Surrogate-model predictions

- cubic CsF(100)/cubic KCl(100) stack: surrogate r²SCAN+rVV10 interface separation energy 0.39 J/m²
- hexagonal Nb3Te4(10-10)/orthorhombic Pd3B(001) stack: surrogate r²SCAN+rVV10 interface separation energy 1.72 J/m²
- body-centered tetragonal In(101)/tetragonal BiOBr(001) stack: surrogate r²SCAN+rVV10 (remark: this method failed a lab check: work of separation) interface separation energy 0.3 J/m²
- tetragonal NbAs(101)/cubic NaBr(100) stack: surrogate r²SCAN+rVV10 (remark: this method failed a lab check: work of separation) interface separation energy 0.35 J/m²
- orthorhombic SrSnO3(010)/cubic CaS(100) stack: surrogate r²SCAN+rVV10 interface separation energy 2.06 J/m²
- P-6m2 LiPd(0001) on Pm-3n W(110): surrogate r²SCAN+rVV10 interface separation energy 4.11 J/m²
- Fm-3m Cu(100) on I4/mmm Ca2ZnN2(001): surrogate r²SCAN+rVV10 (remark: this method failed a lab check: work of separation) interface separation energy 1.41 J/m²
- fcc Ni(111)/α-Pt2Si(112) stack: surrogate r²SCAN+rVV10 interface separation energy 3.83 J/m²
- Pm-3m ScPd3(100) on Pm-3m Ti3AlN(100): surrogate r²SCAN+rVV10 interface separation energy 4.65 J/m²
- hexagonal Hf(10-11)/orthorhombic ScGe2(021) stack: surrogate r²SCAN+rVV10 interface separation energy 3.39 J/m²
- tetragonal MoSi2(001)/cubic ErSb(100) stack: surrogate r²SCAN+rVV10 interface separation energy 1.59 J/m²
- tetragonal Nb4O5(101)/cubic RbH(100) stack: surrogate r²SCAN+rVV10 (remark: this method failed a lab check: work of separation) interface separation energy 1.15 J/m²
- AgMg(110) bonded to Sn-ended orthorhombic perovskite-type CaSnO3(010): surrogate r²SCAN+rVV10 (remark: this method failed a lab check: a work of adhesion's change between two substrates) work of interfacial separation per unit area 2.08 J/m²
- hexagonal Sr(10-11)/tetragonal CoSn2(100) stack: surrogate r²SCAN+rVV10 interface separation energy 2.21 J/m²
- cubic V3Si(111)/hexagonal WC(11-20) stack: surrogate r²SCAN+rVV10 interface separation energy 4.95 J/m²
- CsCl-type HoHg(100)/cubic Mo3Ge(100) stack: surrogate r²SCAN+rVV10 interface separation energy 3.42 J/m²